film of cubic calcium selenide (100) on paraelectric barium aluminate (10$\bar{1}$0), lattice match 2 by ML-r2SCAN+rVV10 with HSE06 band edges => valence-band edge of the film above that of the substrate 2.57 eV
film of cubic calcium oxide (100) on hexagonal praseodymium bromide (11$\bar{2}$0) by ML-r2SCAN+rVV10 with HSE06 band edges (remark: 4f levels left out) => valence-band edge of the film above that of the substrate 2.56 eV
P63mc CdS(11-20) on I4/mmm Ba2SnO4(001) by ML-r2SCAN+rVV10 with HSE06 band edges => valence-band edge of the film above that of the substrate 0.76 eV
Pa-3 MgTe2(110) on P42/mnm SnO2(101) by ML-r2SCAN+rVV10 with HSE06 band edges => valence-band edge of the film above that of the substrate 2.67 eV